Surrogate-model predictions

cubic HoTl(111) deposited on orthorhombic TaNi$_{3}$(100)
functional: estimated r2SCAN+rVV10
work of separation: 3.11 J/m²

cubic GdSb(100) deposited on tetragonal Ba$_{2}$PbO$_{4}$(001)
functional: estimated r2SCAN+rVV10
remark: this method failed a lab check: work of separation
work of separation: 1.75 J/m²

I41/a AgTcO4(001) on I4/mmm Sr2ZnN2(001)
functional: estimated r2SCAN+rVV10
work of separation: 1.1 J/m²

orthorhombic IrGe(101) deposited on hexagonal Ru(0001)
functional: estimated r2SCAN+rVV10
work of separation: 3.99 J/m²